{"formula": "Ba8Cd6Pb3O13", "sg": "C2", "case": "(010) surface", "xc": "ML-r2SCAN", "surface energy [J/m²]": 0.6}